Compound, Symmetry, System, Method, Remark, Result
BeB4As4S, I-4, (210) surface, ML-r²SCAN+rVV10, -, IP 5.38 eV
Al₂CaO₄, "P2₁/m, no. 11", "O vacancy diffusion, ion charge: -2, path: the easiest", ML-HSE06 on a learned potential's paths, -, barrier height for migration 1.07 eV
Cs₂F₆KV, "I4/mmm, no. 139", -, ML-HSE06, -, high-frequency dielectric constant 2.23
RbTaO3, C2/m, W on Ta's site, ML-HSE06, further charges may be stable, (+/0) charge transition level above the VBM 3.76 eV
AgGa₂Te₃, "C2/m, no. 12", "neutral V_Te, Te-rich", ML-r²SCAN+rVV10, -, defect formation enthalpy ΔH_f 1.85 eV
CaCuNiTe3, P3m1, (11-21) surface, an ML model of the study of adsorption in HSE06 (starting from r²SCAN's structures), -, adsorption energy E_ads of O at the HSE06 level 1.03 eV
orthorhombic SrBi₂Ta₂O₉ (100) with an olivine-type BeAl₂O₄ (101) overlayer, -, -, ML-r²SCAN+rVV10, this method failed a lab check, work per unit area to separate the interface into two free surfaces 1.87 J/m2
Al₂O₆SnZn, "P2₁/c, no. 14", -, ML-r²SCAN+rVV10, -, hole effective mass m_p* 3.7 m_0